Task: estimate the ML-r²SCANh result for V2O5 (space group Pmmn).
Answer: ε_s 17

Task: estimate the ML-r²SCAN and HSE06 result for Ni5OF8 (space group P-1).
Answer: ε_s 5.5

Q: What does ML-r2SCAN meta-GGA give for Ca3TeO6 (space group R-3)?
A: The ε_s is 9.

Task: estimate the ML-r2SCAN meta-GGA result for CuBa2TeO6 (space group P-1).
Answer: ε_s 17

Q: What does ML-r2SCAN meta-GGA give for CdRb6Cl8 (space group Fm-3m)?
A: The ε_s is 4.9.

Q: What does ML-r²SCAN+U+rVV10 and HSE06 give for Pb2FeMoO6 (space group C2/m)?
A: The ε_s is 81.

Q: What does ML-r2SCAN meta-GGA give for PdCO3 (space group Pnma)?
A: The ε_s is 7.

Q: What does ML-r2SCAN meta-GGA give for MgBiO5P (space group P-1)?
A: The ε_s is 12.

Q: What does ML-r²SCAN+U and HSE06 give for WSc2CrO6 (space group I213)?
A: The ε_s is 15.

Q: What does ML-r2SCAN meta-GGA give for AlSr2AsCl2O5 (space group R-3m)?
A: The ε_s is 12.

Q: What does ML-r²SCAN+U and HSE06 give for Cu3Tl2Cl2F6 (space group P2_1/c)?
A: The ε_s is 13.

Task: estimate the ML-r²SCAN+U and HSE06 result for SrH8C2N10O9 (space group Pc).
Answer: ε_s 5.2

Task: estimate the ML-r2SCAN meta-GGA result for RhAsTe (space group P2_13).
Answer: ε_s 27

Task: estimate the ML-r2SCAN meta-GGA result for Be2SrN2 (space group I4/mcm).
Answer: ε_s 12

Q: What does ML-r2SCAN meta-GGA give for InYLa2O6 (space group P2_1/c)?
A: The ε_s is 27.

Task: estimate the ML-r²SCAN and r²SCAN+rVV10 result for Si4H14F5As2Sc (space group Ibam).
Answer: ε_s 4.7

Task: estimate the ML-r2SCAN meta-GGA result for ScAgO2 (space group P1).
Answer: ε_s 16

Q: What does ML-PBEsol+U give for Sc5Ca5O13 (space group P1)?
A: The ε_s is 21.

Q: What does ML-r²SCAN and r²SCAN+rVV10 give for V2S5 (space group C2/m)?
A: The ε_s is 15.

Task: estimate the ML-r2SCAN meta-GGA result for Zn2SiO4 (space group Pnma).
Answer: ε_s 6.2

Task: estimate the ML-HSE06 hybrid DFT result for NbNiLiO4 (space group P4_122).
Answer: ε_s 13

Q: What does ML-r²SCANh give for BaCl2·2H2O (space group P21/c)?
A: The ε_s is 8.

Task: estimate the ML-r2SCAN meta-GGA result for FrAlF4 (space group P-62m).
Answer: ε_s 6.4

Task: estimate the ML-r²SCAN and r²SCAN+rVV10 result for C5H9LiO2 (space group P2_1/c).
Answer: ε_s 3.6

Task: estimate the ML-r²SCAN and r²SCAN+rVV10 result for As3BrCl2O3 (space group P-1).
Answer: ε_s 9

Task: estimate the ML-r²SCAN+U and HSE06 result for CoBa2TeO6 (space group C2/m).
Answer: ε_s 16

Task: estimate the ML-r²SCAN and HSE06 result for OsInCa2O6 (space group Fm-3m).
Answer: ε_s 23

Task: estimate the ML-r²SCAN+rVV10 and HSE06 result for K3NaSn4O6 (space group R3).
Answer: ε_s 9

Task: estimate the ML-r²SCAN and r²SCAN+rVV10 result for GaScSr2Se5 (space group Cmc2_1).
Answer: ε_s 14

Q: What does ML-r²SCAN+U+rVV10 and HSE06 give for Ca(H2PO4)2·2H2O (space group P21/c)?
A: The ε_s is 5.7.

Q: What does ML-r²SCAN+U, with HSE06's ε∞ give for VCrCd2O8 (space group P-1)?
A: The ε_s is 10.

Q: What does ML-r2SCAN meta-GGA give for KSbP2O8 (space group R-3)?
A: The ε_s is 7.